Machine-learning estimates, not calculations

compound  space group  case  method  remark  result
wurtzite aluminium nitride  P6_3mc  iron interstitial defect adjacent to a tin-for-aluminum substitution  ML-estimated HSE  -  binding energy (positive if they attract) (Fermi level at mid-gap) -0.39 eV
HfO2 (hafnium(IV) oxide)  Pca2_1  cobalt interstitial defect adjacent to a beryllium interstitial defect  ML-estimated HSE  shallow levels aren't counted  transition level below conduction band (+5/+4) 4.75 eV
CaF2 (calcium difluoride)  Fm-3m  Se_i diffusion, fluorite-type, charge state -2  ML-estimated r²SCAN  -  migration barrier 1.06 eV
diamond cubic elemental silicon  Fd-3m  chlorine on a lattice site adjacent to arsenic on a lattice site  estimated HSE  -  binding energy (positive if they attract) (Fermi level at the valence band's top) -0.18 eV
alpha-quartz GeO2  P3121  In on Ge's site next to Lu on Ge's site  surrogate HSE  -  binding energy (positive if they attract) (In_Ge(0) + Lu_Ge(0) → In_Ge–Lu_Ge(0)) 1.08 eV
θ-aluminum(III) oxide  -  carbon-for-oxygen substitution adjacent to a boron-for-aluminum substitution  ML-HSE  -  binding energy (positive if they attract) (B_Al(0) + C_O(0) → B_Al–C_O(0)) 0.79 eV
SnO2  P42/mnm  I migration by the vacancy mechanism, rutile, on O's site, paired with a vacancy of O, charge +1  estimated r²SCAN  -  migration barrier 3.11 eV
cubic diindium trioxide  -  nitrogen interstitial defect adjacent to a calcium-for-indium substitution  ML-HSE  -  binding energy (positive if they attract) (Ca_In(-1) + N_i(+2) → Ca_In–N_i(+1)) 1.41 eV
hexagonal lanthanum sesquioxide  P-3m1  germanium-for-lanthanum substitution adjacent to a gallium-for-lanthanum substitution  ML-predicted HSE  -  binding energy (positive if they attract) (between neutral defects) 0.27 eV
4H-carborundum  P6_3mc  titanium-for-carbon substitution adjacent to a chlorine-for-carbon substitution  surrogate HSE  -  binding energy (positive if they attract) (Cl_C(+2) + Ti_C(0) → Cl_C–Ti_C(+2)) 0.55 eV
monoclinic zirconium(IV) oxide  P2_1/c  missing zirconium atom adjacent to a lanthanum-for-zirconium substitution  ML-HSE  shallow levels aren't counted  transition level below conduction band (0/-1) 4.04 eV
zinc-blende CdTe  F-43m  Na on Cd's site next to Si on Cd's site  ML-predicted HSE  -  binding energy (positive if they attract) (Fermi level at the valence band's top) 0.69 eV
β-gallium sesquioxide  C2/m  cadmium-for-gallium substitution adjacent to a bromine-for-oxygen substitution  ML-estimated HSE  -  binding energy (positive if they attract) (Br_O(+1) + Cd_Ga(-1) → Br_O–Cd_Ga(0)) 0.63 eV
2H-moly disulfide  P6_3/mmc  selenium-for-sulfur substitution adjacent to a hafnium-for-molybdenum substitution  surrogate HSE  shallow levels aren't counted  transition level below conduction band (-1/-2) 0.83 eV
Si2N2O  Cmc21  C on O's site next to Ca on Si's site  surrogate HSE  -  binding energy (positive if they attract) (C_O(-1) + Ca_Si(-2) → C_O–Ca_Si(-3)) -1.69 eV
β-trisilicon tetranitride  -  missing silicon atom adjacent to a potassium-for-silicon substitution  ML-predicted HSE  shallow levels aren't counted  transition level above valence band (-5/-6) 4.09 eV